## MgO(001) covered by Rh(111)
ML-r2SCAN+rVV10 with HSE06 band edges results
Schottky barrier Φ_n: 3.89 eV

## ZnGa₂O₄(001) covered by Os(0001)
ML-r2SCAN+rVV10 with HSE06 band edges results
Schottky barrier Φ_n: 1.25 eV

## MgWO₄(010) covered by Ir(001)
ML-r2SCAN+rVV10 with HSE06 band edges results
Schottky barrier Φ_n: 1.10 eV

## corundum-type Al₂O₃(011̄2) covered by Pd(001)
ML-r2SCAN+rVV10 with HSE06 band edges results
Schottky barrier Φ_n: 4.65 eV

## MgF₂(100) covered by CuAu(101)
ML-r2SCAN+rVV10 with HSE06 band edges results
Schottky barrier Φ_n: 2.98 eV

## Al₂SiO₅(001) covered by Au(001)
ML-r2SCAN+rVV10 with HSE06 band edges results
Schottky barrier Φ_n: 4.11 eV

## corundum-type In₂O₃(011̄2) covered by Mo(110)
ML-r2SCAN+rVV10 with HSE06 band edges results
Schottky barrier Φ_n: -0.64 eV

## MgO(110) covered by Os(0001)
ML-r2SCAN+rVV10 with HSE06 band edges results
Schottky barrier Φ_n: 3.18 eV

## tetragonal zirconia-type HfO₂(001) covered by Fe(110)
ML-r2SCAN+rVV10 with HSE06 band edges results
Schottky barrier Φ_n: 1.85 eV

## CuPd(110) on LaInO3(010) (orthorhombic perovskite structure)
ML-r2SCAN+rVV10 with HSE06 band edges results
Schottky barrier Φ_n: 2.35 eV

## α-silicon nitride-type Si₃N₄(0001) covered by Sn(100)
ML-r2SCAN+rVV10 with HSE06 band edges results
Schottky barrier Φ_n: 4.04 eV

## SrO(001) covered by Sc(0001)
ML-r2SCAN+rVV10 with HSE06 band edges results
Schottky barrier Φ_n: 0.48 eV